At the ML-r²SCAN+rVV10 with HSE06 band edges level, TiAl(101) on CuAlO2(01−12) (delafossite structure) shows an electron barrier of 1.7 eV.
According to ML-r²SCAN+rVV10 with HSE06 band edges, CuZn(110) on TiO2-ended BaTiO3(001) (cubic perovskite structure) has an electron barrier of 0.0 eV.
At the ML-r²SCAN+rVV10 with HSE06 band edges level, GeO₂(101) (rutile type) covered by Pt(111) shows an electron barrier of 1.1 eV.
At the ML-r²SCAN+rVV10 with HSE06 band edges level, antifluorite-structured Li₂O(110) covered by RuAl(110) shows an electron barrier of 3.4 eV.
According to ML-r²SCAN+rVV10 with HSE06 band edges, ZrO₂(001) (tetragonal zirconia type) covered by Bi(0001) has an electron barrier of 1.3 eV.
At the ML-r²SCAN+rVV10 with HSE06 band edges level, CuPd(110) on MgF2(100) (rutile structure) shows an electron barrier of 3.0 eV.
At the ML-r²SCAN+rVV10 with HSE06 band edges level, RuAl(110) on YVO4(100) (zircon structure) shows an electron barrier of 0.4 eV.
According to ML-r²SCAN+rVV10 with HSE06 band edges, valentinite-structured Sb₂O₃(100) covered by Pd(111) has an electron barrier of 1.6 eV.
At the ML-r²SCAN+rVV10 with HSE06 band edges level, Sr-terminated orthorhombic perovskite-structured SrHfO₃(101) covered by Ta(110) shows an electron barrier of 1.2 eV.
According to ML-r²SCAN+rVV10 with HSE06 band edges, Au(001) on SrO(110) (rock salt structure) has an electron barrier of 2.4 eV.
At the ML-r²SCAN+rVV10 with HSE06 band edges level, monoclinic tungsten trioxide-structured WO₃(010) covered by Ni(001) shows an electron barrier of 0.0 eV.
At the ML-r²SCAN+rVV10 with HSE06 band edges level, Fe(110) on KBr(001) (rock salt structure) shows an electron barrier of 1.9 eV.
At the ML-r²SCAN+rVV10 with HSE06 band edges level, rhombohedral perovskite-structured LaAlO₃(112̄0) covered by Ga(010) shows an electron barrier of 1.4 eV.
According to ML-r²SCAN+rVV10 with HSE06 band edges, sinoite-structured Si₂N₂O(010) covered by Ag(001) has an electron barrier of 4.2 eV.
At the ML-r²SCAN+rVV10 with HSE06 band edges level, Sr-terminated orthorhombic perovskite-structured SrHfO₃(010) covered by Bi(0001) shows an electron barrier of 3.6 eV.
At the ML-r²SCAN+rVV10 with HSE06 band edges level, Ti-terminated orthorhombic perovskite-structured CaTiO₃(010) covered by Ag(001) shows an electron barrier of 0.3 eV.